{"formula": "Zn7Hf8NiF48", "sg": "R-3, #148", "xc": "ML-PBE0", "formation enthalpy [eV atom⁻¹]": -3.47}